A fitted model's guesses for real and hypothetical materials (not simulated directly):

With ML-r²SCAN+rVV10 with HSE06 band edges, we obtain for Cu3Au(111) on β-YF3-structured YF3(111) an n-type Schottky barrier of 4.40 eV.
With ML-r²SCAN+D4, we obtain for a HfGeS4(010) slab (Cmc2_1) a surface energy γ of 0.11 J/m^2.
With an ML model of the study of a defect (r²SCAN, against HSE06's band edges), we obtain for the cobalt interstitial (Co_i) in hafnia (P2_1/c) (remark: further charges may be stable) a mid-gap defect formation energy in the most favourable chemical-potential limit of 2.34 eV.
Calculations on crystalline Ag3Ti on amorphous ZrO2 with 4.5 O/nm² between them with ML-DFT-r2SCAN (remark: a learned potential made the glass) yield an unrelaxed work of adhesion of 3.61 J/m^2.
Calculations on Ir(001) on wurtzite-structured BeO(11−20) with ML-r²SCAN+rVV10 with HSE06 band edges yield an n-type Schottky barrier of 5.68 eV.
Calculations on Pt2BaAs2 (I4/mmm) with ML-DFT-r2SCAN (remark: without LO-TO splitting) yield a maximum zone-center phonon frequency (no LO-TO splitting) of 199 cm⁻¹.
Calculations on NbGaZn2N4 (Pmn2_1) with ML-DFT-r2SCAN yield an electronic contribution to the dielectric constant of 6.45.
With ML-DFT-r2SCAN, we obtain for a pair of Ac_Se and Se_Ac antisite defects in AcNaOSe (P4/nmm) (charge: 0) a ΔE for site exchange of a nearby atom pair of 9.39 eV.
With ML-r²SCAN+rVV10, we obtain for V3Ge4 (Cmcm) a shear elastic modulus of 90 GPa.
Calculations on NiZr2As (Amm2) with ML-DFT-r2SCAN yield a predicted energy gap of 0.00 eV.
With an ML model of a dielectric-dependent hybrid+SOC, we obtain for NaNbO3/BiAl0.25Sc0.75O3 on NdGaO3(001) (remark: this method failed a lab check) a valence band discontinuity ΔEv (positive if higher in NaNbO3) of -1.10 eV.
With ML-r²SCAN on a learned potential's paths, we obtain for interstitial beryllium diffusion in UBeSr2O6 (Fm-3m) (ion charge: 2, path: the easiest) a migration energy barrier of 0.72 eV.
Calculations on Cs10Y2Sn3Bi10Te26 (P2/c) with ML-r²SCAN+rVV10 yield a hole effective mass of 0.73 m0.
Calculations on Rh(111)/1L-SnS with ML-r²SCAN+rVV10 yield a rigid work of separation of 2.05 J/m^2.
With ML-RPBE, we obtain for a Pt3Ag(112) slab (I4/mmm) a RPBE adsorption energy of H of -0.41 eV.
Calculations on silicon titanium phosphorus oxide glass (Ti/(Si+Ti+P) = 0.21, P/(Si+Ti+P) = 0.17) with ML-r²SCAN+rVV10 (remark: a learned potential made the glass) yield a density of 2.46 g/cm3.